Machine-learning estimates, not calculations

zinc-blende CdTe, H_i interstitial beside Nb replacing a Cd atom
functional: surrogate HSE06
complex binding energy with E_F at mid-gap: -0.12 eV

HfZrO4 (Pc), Mg on Hf's site next to Zn on Zr's site, an ordered alloy
functional: ML-HSE06
fixed-charge binding energy for Mg_Hf(-1) + Zn_Zr(-1) → Mg_Hf–Zn_Zr(-2): 0.83 eV

orthorhombic Si2N2O, Cd_Si-H_i pair
functional: surrogate HSE06
binding energy (positive if they attract) (between neutral defects): 5.04 eV

ZnTe (F-43m), C on the Te site next to a Sb_Zn substitution
functional: estimated HSE06
binding energy (positive if they attract) (C_Te(-2) + Sb_Zn(0) → C_Te–Sb_Zn(-2)): 0.45 eV

4H-SiC (P63mc), Ti_C-Zr_C pair
functional: estimated HSE06
binding energy, neutral complex from neutral partners: 0.43 eV

wurtzite GaN (P63mc), Hf_Ga-Ga_i pair
functional: ML-predicted HSE06
binding energy of the +4 complex: -1.05 eV

β-Ga2O3 (C2/m), Ge_Ga-W_Ga complex
functional: ML-estimated HSE06
binding energy (positive if they attract) (Fermi level at the conduction band's bottom): -0.05 eV

2H-MoS2 (P63/mmc), 1NN complex of substitutional Zr on the Mo site with substitutional Ga on the Mo site
functional: ML-HSE06
energy released by the reaction Ga_Mo(0) + Zr_Mo(-2) → Ga_Mo–Zr_Mo(-2): 0.37 eV

α-quartz SiO2, K interstitial next to Na at an interstitial site
functional: estimated HSE06
pair binding energy (K_i(+1) + Na_i(+1) → K_i–Na_i(+2)): -0.96 eV

zincite (ZnO), F on O's site next to Si on Zn's site
functional: ML-estimated HSE06
binding energy, neutral complex from neutral partners: -1.35 eV

α-Al2O3, Cu on Al's site next to Ge on Al's site
functional: ML-estimated HSE06
binding energy (positive if they attract) (between neutral defects): 5.16 eV

zinc-blende GaP, nearest-neighbor pair of Te substituting for P and Te on the P site
functional: ML-predicted HSE06
binding energy (attraction positive) for Te_P(+1) + Te_P(+1) → Te_P–Te_P(+2): -0.41 eV